These calculated values have been blurred a little, so none is exact.

Here the ΔE_seg (Si0.5Ge0.5 bulk → interface) for Pb substituting for Ge or Si at the interface between Si0.5Ge0.5 and the Ge(001) substrate (0.78×10¹⁴ per cm²) (remark: the alloy is an ordered stand-in) is given by approximate r2SCAN meta-GGA as -0.02 eV.
In approximate HSE06 hybrid DFT, the ΔE_seg (In0.25Ga0.75As bulk → interface) associated with F as an interstitial at the interface of In0.25Ga0.75As on GaAs(001) (1.56×10¹⁴ per cm²) is 0.0 eV.
Entry for S substituting for Ge or Si at the interface between Si0.5Ge0.5 and the Ge(001) substrate (1.55×10¹⁴ per cm²) (remark: the alloy is an ordered stand-in): approximate HSE06 hybrid DFT ΔE_seg (Si0.5Ge0.5 bulk → interface) = about 0.0 eV.
According to approximate r2SCAN meta-GGA, the interfacial segregation energy (Si bulk reference) for H_i at the Ge/Si(111) heterointerface (1.95×10¹⁴ per cm²) equals about -0.1 eV.
The approximate HSE06 hybrid DFT prediction for the interfacial segregation energy (Si bulk reference) of interstitial lithium at the interface of Si0.5Ge0.5 grown on (001)-oriented silicon (1.69×10¹⁴ per cm²) (remark: the alloy is an ordered stand-in) is about 0.03 eV.
Based on approximate r2SCAN meta-GGA, the ΔE_seg (Si0.5Ge0.5 bulk → interface) for In in place of Ge or Si at the interface of Si0.5Ge0.5 on Si(111) (1.95×10¹⁴ per cm²) (remark: the alloy is an ordered stand-in) is estimated at 0.1 eV.
Here the interfacial segregation energy (Si bulk reference) for substitutional P on Ge or Si sites at the Ge/Si(110) interface (1.59×10¹⁴ per cm²) is given by approximate HSE06 hybrid DFT as 0.07 eV.
